# Predictions of a model fitted to DFT

[ML-r²SCAN with HSE06 band edges] YAlF6 in R-3, rhombohedral, S-for-F substitution (remark: further charges may be stable): (+/0) CTL above the VBM = 3.89 eV
[ML-r²SCAN with HSE06 band edges] BaAl2O(BO3)2 in R32, rhombohedral, Si-for-Al substitution (remark: further charges may be stable): (+/0) CTL above the VBM = 5.11 eV
[ML-DD-RSH-CAM] CuZn2AlSe4 in I-4, tetragonal, antisite Al on the Zn sublattice (remark: further charges may be stable): (+/0) CTL above the VBM = 2.88 eV
[ML-r²SCAN with HSE06 band edges] BeZnSn2As4 in I-4, Sn vacancy (remark: further charges may be stable): (+/0) CTL above the VBM = 0.01 eV
[ML-HSE] Nd4Si2O7Se3 in P-3, Se vacancy (remark: further charges may be stable; 4f levels left out): (+/0) CTL above the VBM = 2.91 eV
[ML-r²SCAN with HSE06 band edges] scandium selenite (Sc2(SeO3)3) in Pnma, orthorhombic, C-for-O substitution (remark: further charges may be stable): (+/0) CTL above the VBM = 2.59 eV
[ML-r²SCAN with HSE06 band edges] Mg2HfO4 in C2/m, monoclinic, Fe-for-Hf substitution (remark: further charges may be stable): (+/0) CTL above the VBM = 0.95 eV
[ML-r²SCAN+rVV10 with HSE06 band edges] GdN in F-43m, interstitial N (remark: further charges may be stable): (+/0) CTL above the VBM = 0.95 eV
[ML-DD-RSH-CAM] AgInTe2 in Pna21, interstitial H (remark: further charges may be stable): (+/0) CTL above the VBM = 1.01 eV
[ML-HSE] Ag10Si4O13 in P-1, triclinic, vanadium-for-Ag substitution (remark: further charges may be stable): (+/0) CTL above the VBM = 1.56 eV
[ML-r²SCAN+rVV10 with HSE06 band edges] ZnTlAsTe in R3m, rhombohedral, Sn-for-Tl substitution (remark: further charges may be stable): (+/0) CTL above the VBM = 0.39 eV
[ML-DD-RSH-CAM] Mg2GeS4 in Pnma, orthorhombic, C-for-Ge substitution (remark: further charges may be stable): (+/0) CTL above the VBM = 1.05 eV
[ML-r²SCAN with HSE06 band edges] Mg3WO6 in R-3, interstitial H (remark: further charges may be stable): (+/0) CTL above the VBM = 3.79 eV
[ML-HSE] Gd10Be5Se12S8 in Fd-3m, cubic, Be interstitial (remark: further charges may be stable): (+/0) CTL above the VBM = 2.00 eV
[ML-r²SCAN with HSE06 band edges] Ta2Pd3Se8 in Pbam, orthorhombic, missing Se atom (remark: further charges may be stable): (+/0) CTL above the VBM = 0.32 eV
[ML-r²SCAN with HSE06 band edges] Cu2Ga2Se3S in C2, monoclinic, Sn-for-Ga substitution (remark: further charges may be stable): (+/0) CTL above the VBM = 1.25 eV
[ML-DD-RSH-CAM] yttrium nitride (YN) in Fm-3m, cubic, C-for-N substitution (remark: further charges may be stable): (+/0) CTL above the VBM = 0.35 eV
[ML-r²SCAN with HSE06 band edges] strontium stannate (SrSnO3) in Pnma, orthorhombic, Na interstitial (remark: further charges may be stable): (+/0) CTL above the VBM = 3.55 eV
[ML-r²SCAN with HSE06 band edges] double perovskite Ba2ZnMoO6, F-for-O substitution (remark: further charges may be stable): (+/0) CTL above the VBM = 3.05 eV
[ML-HSE] Nb3SBr7 in P3m1, trigonal, O-for-Br substitution (remark: further charges may be stable): (+/0) CTL above the VBM = 0.33 eV
[ML-DD-RSH-CAM] Be2Si2As3P in C2, P vacancy (remark: further charges may be stable): (+/0) CTL above the VBM = 0.91 eV
[ML-HSE] Ca2AgBiS4 in Fmm2, orthorhombic, La-for-Ag substitution (remark: further charges may be stable): (+/0) CTL above the VBM = 1.32 eV
[ML-r²SCAN with HSE06 band edges] hafnium titanate (HfTiO4) in P-1, triclinic, O interstitial (remark: further charges may be stable): (+/0) CTL above the VBM = 1.21 eV
[ML-r²SCAN with HSE06 band edges] Sm2MoO6 in C2/c, Zn on Sm's site (remark: further charges may be stable; 4f levels left out): (+/0) CTL above the VBM = 0.83 eV